Values estimated by a neural network for real and hypothetical materials:

When the (11-20) trigonal NiCo₄Ge surface (P-3m1, #164) is calculated with ML-DFT-r2SCAN, the H₂O adsorption energy using the regularized-restored SCAN (r²SCAN) functional is -0.52 eV. When the (112) tetragonal Co₄Se surface (P-42₁c, #114) is calculated with an ML model of the study of adsorption in HSE06 (starting from r²SCAN's structures), the S adsorption energy (HSE06) is -1.65 eV. We ran ML-RPBE on the (100) monoclinic SnSiSe₃ surface (P2₁/m, #11) and found that its DFT-RPBE adsorption energy E_ads of C is 4.79 eV. When the (010) orthorhombic Ni₂SnAs surface (Pbcm, #57) is calculated with an ML model of the study of adsorption in HSE06 (starting from r²SCAN+rVV10's structures), the Cl adsorption energy (HSE06) is -0.81 eV. When the (211) cubic LiGaMo₄O₈ surface (F-43m, #216) is calculated with ML-RPBE, the DFT-RPBE adsorption energy E_ads of H is -0.67 eV. When the (110) surface of Li2Sc3Zn3CuS9 (P1) is calculated with an ML model of the study of adsorption in HSE06 (starting from r²SCAN+rVV10's structures), the S adsorption energy (HSE06) is 0.34 eV. We ran ML-DFT-r2SCAN on the (221) monoclinic Pd₈Pt₂Hg surface (C2/m, #12) and found that its COOH adsorption energy using the regularized-restored SCAN (r²SCAN) functional is -1.31 eV. When the (010) surface of In2Se3 (Fddd) is calculated with an ML model of the study of adsorption in HSE06+D4 (starting from r²SCAN's structures), the OH adsorption energy (HSE06+D4) is 1.07 eV. We ran ML-RPBE on the (100) tetragonal KMg₇Ti₃Pt₂ surface (P4₂/mnm, #136) and found that its DFT-RPBE adsorption energy E_ads of Cl is -2.33 eV. We ran an ML model of the study of adsorption in HSE06+D4 (starting from r²SCAN's structures) on the (100) orthorhombic Hf₃GaCu₆Ge₂ surface (Cmc2₁, #36) and found that its OH adsorption energy (HSE06+D4) is -2.06 eV. When the (120) surface of LaAsSe3 (Pna21) is calculated with an ML model of the study of adsorption in HSE06 (starting from r²SCAN+rVV10's structures), the E_ads of CO (HSE06) is -0.36 eV. When the (201) tetragonal MgZrAu₂ surface (P4/mmm, #123) is calculated with an ML model of the study of adsorption in HSE06+D4 (starting from r²SCAN's structures), the ΔE_H* (HSE06+D4) is -0.75 eV. When the (130) orthorhombic VAs₂W surface (Cmcm, #63) is calculated with ML-RPBE, the DFT-RPBE adsorption energy E_ads of H is -0.51 eV. When the (010) surface of Zn2ZrO4 (Pbam) is calculated with an ML model of the study of adsorption in HSE06 (starting from r²SCAN's structures), the F adsorption energy (HSE06) is 1.56 eV. When the (101) monoclinic Ti₂Be₄Mo₅C₅ surface (Cm, #8) is calculated with ML-DFT-r2SCAN, the adsorption energy E_ads of H at the r2SCAN level is -0.91 eV. We ran ML-RPBE on the (11-24) hexagonal Sc₁₂Co₇B₁₆ surface (P6/mmm, #191) and found that its DFT-RPBE adsorption energy E_ads of H is -0.98 eV.